Approximate values from a learned model for real and hypothetical materials:

Formula; Space group; System; Method; Result
GaMn3O8; P1; at 300 K; ML-r2SCAN+U; isotopically pure lattice thermal conductivity 20.1 W/(m K)
Cu₆TaNbTe₈; No. 115; -; ML-r2SCAN+rVV10; mean lattice thermal conductivity with one isotope of each element at 300 K by the Boltzmann equation in r2SCAN 5.0 W/(m K)
BiSbTe₃; No. 19; T = 300 K; ML-r2SCAN+rVV10; isotopically pure lattice thermal conductivity 0.77 W/(m K)
Rb2Li4NpCu4Se5S2; I-4m2; temperature: 300; ML-r2SCAN+rVV10; mean lattice thermal conductivity with one isotope of each element at 300 K by the Boltzmann equation in r2SCAN 1.47 W/(m K)
Li₂GaAlO₄; No. 10; -; ML-r²SCAN; mean lattice thermal conductivity with one isotope of each element at 300 K by the Boltzmann equation in r2SCAN 12.9 W/(m K)
SrMn₂F₆; No. 162; T = 300 K; ML-r²SCAN; isotopically pure lattice thermal conductivity 3.14 W/(m K)
ordered Cs₀.₇₅Rb₀.₂₅Au; No. 47; T = 300 K; ML-r²SCAN; isotopically pure lattice thermal conductivity 0.44 W/(m K)
Be₃Sc₂Th₃O₁₂; No. 230; T = 300 K; ML-r²SCAN; isotopically pure lattice thermal conductivity 6.8 W/(m K)
ordered RuSe₀.₂₅S₁.₇₅; No. 3; T = 300 K; ML-r²SCAN; isotopically pure lattice thermal conductivity 20.5 W/(m K)
CdAsSeS₂; No. 12; T = 300 K; ML-r2SCAN+rVV10; isotopically pure lattice thermal conductivity 1.32 W/(m K)
Cs8Si4SnGe2Bi; R3; at 300 K; ML-r²SCAN; isotopically pure lattice thermal conductivity 0.240 W/(m K)
Mg₂CdZn₂Te₅; No. 44; -; ML-r2SCAN+rVV10; mean lattice thermal conductivity with one isotope of each element at 300 K by the Boltzmann equation in r2SCAN 5.9 W/(m K)
Np₂Sc₃TaO₁₂; No. 6; T = 300 K; ML-r²SCAN; isotopically pure lattice thermal conductivity 4.2 W/(m K)
Mn₈Si₃GeO₂₄; No. 162; -; ML-r2SCAN+rVV10; mean lattice thermal conductivity with one isotope of each element at 300 K by the Boltzmann equation in r2SCAN 34 W/(m K)
KTiF₄; No. 60; T = 300 K; ML-r2SCAN+U; isotopically pure lattice thermal conductivity 1.43 W/(m K)
BiGa₂S₄; No. 126; T = 300 K; ML-r2SCAN+rVV10; isotopically pure lattice thermal conductivity 4.7 W/(m K)
NiFe2O4; P4122; at 300 K; ML-r2SCAN+U; isotopically pure lattice thermal conductivity 26.6 W/(m K)
Sc₂Zn₂SbAsO₂; No. 99; T = 300 K; ML-r²SCAN; isotopically pure lattice thermal conductivity 2.93 W/(m K)
Nb₄ZnIn₂GeTe₈Se₂; No. 2; temperature: 300; ML-r²SCAN; mean lattice thermal conductivity with one isotope of each element at 300 K by the Boltzmann equation in r2SCAN 2.41 W/(m K)
Y₃O₄Cl; No. 166; T = 300 K; ML-r²SCAN; isotopically pure lattice thermal conductivity 5.5 W/(m K)
AsTeSe₂; No. 1; T = 300 K; ML-r²SCAN; isotopically pure lattice thermal conductivity 0.45 W/(m K)
Mg2Ni2Al2O9; P-3c1; temperature: 300; ML-r²SCAN; mean lattice thermal conductivity with one isotope of each element at 300 K by the Boltzmann equation in r2SCAN 19.6 W/(m K)
Sr₃Sc₂O₆; No. 33; T = 300 K; ML-r²SCAN; isotopically pure lattice thermal conductivity 2.58 W/(m K)
AgMnF₆; No. 2; T = 300 K; ML-r2SCAN+U; isotopically pure lattice thermal conductivity 3.09 W/(m K)
Th₃Zr₂Pt₄Pb₆O₂₀; No. 12; T = 300 K; ML-r2SCAN+U; isotopically pure lattice thermal conductivity 2.17 W/(m K)
CsMgAlP₂; No. 129; T = 300 K; ML-r2SCAN+rVV10; isotopically pure lattice thermal conductivity 5.3 W/(m K)
LaBi₃O₆; No. 4; T = 300 K; ML-r²SCAN; isotopically pure lattice thermal conductivity 1.15 W/(m K)
UO(P₂O₇); No. 12; T = 300 K; ML-r²SCAN; isotopically pure lattice thermal conductivity 3.3 W/(m K)
CaGdCuSe3; Cmcm; at 300 K; ML-r2SCAN+rVV10; isotopically pure lattice thermal conductivity 1.73 W/(m K)
Rb₂Cu₃O₄; No. 166; T = 300 K; ML-r2SCAN+U; isotopically pure lattice thermal conductivity 3.3 W/(m K)
LiFe₅Te₈AsO₂₆; No. 2; T = 300 K; ML-r2SCAN+U; isotopically pure lattice thermal conductivity 2.39 W/(m K)
In2Pt2O7; P21; at 300 K; ML-r²SCAN; isotopically pure lattice thermal conductivity 10.0 W/(m K)